Formula; Space group; System; Functional; Result
SrLaCdPC; Cmc2_1; 300 K; ML-r²SCAN+rVV10; lattice thermal conductivity without isotope scattering 3.00 W/(m·K)
AgAuGa2Te4; I-4; -; ML-r²SCAN+rVV10; directionally averaged lattice thermal conductivity κl at 300 K for a monoisotopic composition (Peierls–Boltzmann equation, r2SCAN) 0.54 W/(m·K)
Ba2CeSnO6; Fm-3m; -; ML-r2SCAN meta-GGA; directionally averaged lattice thermal conductivity κl at 300 K for a monoisotopic composition (Peierls–Boltzmann equation, r2SCAN) 4.4 W/(m·K)
RbLiMg2As2; F-43m; -; ML-r2SCAN meta-GGA; directionally averaged lattice thermal conductivity κl at 300 K for a monoisotopic composition (Peierls–Boltzmann equation, r2SCAN) 3.9 W/(m·K)
La2Fe2O3S2; I4/mmm; 300 K; ML-r2SCAN meta-GGA; lattice thermal conductivity without isotope scattering 3.7 W/(m·K)
Sc2Al4MoO12; R-3; temperature: 300; ML-r2SCAN meta-GGA; directionally averaged lattice thermal conductivity κl at 300 K for a monoisotopic composition (Peierls–Boltzmann equation, r2SCAN) 8.7 W/(m·K)
Rb4GeWBr10; Immm; 300 K; ML-r2SCAN meta-GGA; lattice thermal conductivity without isotope scattering 0.306 W/(m·K)
Dy3WO6(NdO3); P6_3; 300 K; ML-r2SCAN meta-GGA; lattice thermal conductivity without isotope scattering 2.63 W/(m·K)
BaMnBiF; P4/nmm; 300 K; ML-r²SCAN+rVV10; lattice thermal conductivity without isotope scattering 4.2 W/(m·K)
Li2MgSnTe4; I-42m; -; ML-r2SCAN meta-GGA; directionally averaged lattice thermal conductivity κl at 300 K for a monoisotopic composition (Peierls–Boltzmann equation, r2SCAN) 4.5 W/(m·K)
FrVI3; C2/c; 300 K; ML-r²SCAN+U+rVV10; lattice thermal conductivity without isotope scattering 0.45 W/(m·K)
GaV3O9; Pmma; -; ML-r2SCAN meta-GGA; directionally averaged lattice thermal conductivity κl at 300 K for a monoisotopic composition (Peierls–Boltzmann equation, r2SCAN) 2.57 W/(m·K)
Rb10Li5Sb3As2; Pccn; temperature: 300; ML-r²SCAN+rVV10; directionally averaged lattice thermal conductivity κl at 300 K for a monoisotopic composition (Peierls–Boltzmann equation, r2SCAN) 0.45 W/(m·K)
AgCaGaTe3; C222_1; temperature: 300; ML-r2SCAN meta-GGA; directionally averaged lattice thermal conductivity κl at 300 K for a monoisotopic composition (Peierls–Boltzmann equation, r2SCAN) 0.55 W/(m·K)
Cu2GaAlSe4; I-4; temperature: 300; ML-r2SCAN meta-GGA; directionally averaged lattice thermal conductivity κl at 300 K for a monoisotopic composition (Peierls–Boltzmann equation, r2SCAN) 7.0 W/(m·K)
Zn3SeS2; Cc; 300 K; ML-r2SCAN meta-GGA; lattice thermal conductivity without isotope scattering 18.7 W/(m·K)